Crystal	Space group	Functional	abs. cross section per particle volume (small sphere in water, 700–1350 nm) [μm²/μm³]
YZr5	Cm	ML-r2SCAN	3.97
CaRh3ZnGa	P-6m2	ML-r2SCAN	3.75
Ba7Al14Co5Pd10	Pm	ML-r2SCAN	5.79
Mg3Pd8Zn	R3m	ML-r2SCAN	4.50
CoNiAl2	P4/mmm	ML-r2SCAN	10.7
Zn4In3FeNi4SnRu3	P4/nmm	ML-r2SCAN	4.93
Sc3Sn2	P4/mbm	ML-r2SCAN	6.57
Mn3Cu3Sc2	Pmmm	ML-r2SCAN	6.66
Zr24FeCo3Os3	P63/mmc	ML-r2SCAN	4.08
YRh6Sn6	Immm	ML-r2SCAN	4.68
Al2Sn	C2/m	ML-r2SCAN	1.06
LaYAt2Sb4	C222	ML-r²SCAN+rVV10	5.55
Ca2Pd2Zn	Immm	ML-r2SCAN	7.27
Nb3Mn2Co	P4/mmm	ML-r2SCAN	3.14
La2AsCuGe2	P31m	ML-r2SCAN	4.19
TaNbNTe2	P3m1	ML-r²SCAN+rVV10	5.37
La6V9SiSn13Rh8	P-4m2	ML-r2SCAN	4.51
Ti2Pd3Cu2	C2/m	ML-r2SCAN	3.89
ScNi2Co	Fm-3m	ML-r2SCAN	4.36
La2CePd4Ge3	P-4m2	ML-r2SCAN	6.99
SrYMn6Zn2Ni4	P-3m1	ML-r2SCAN	5.49
Ba3PtIr	C2/m	ML-r2SCAN	8.08
Pd5Cu3	Cmmm	ML-r2SCAN	3.93
CaPdGa3	Pnma	ML-r2SCAN	4.29